Si10H12IClO4 (space group P-1, #2); ML-r2SCAN+rVV10 shifted to the HSE06 gap; absorption coefficient at 589 nm from direct transitions: 0.0 per μm
MgSe (space group Pmmn, #59); ML-r2SCAN+rVV10 shifted to the HSE06 gap; absorption coefficient at 589 nm from direct transitions: 0.0 per μm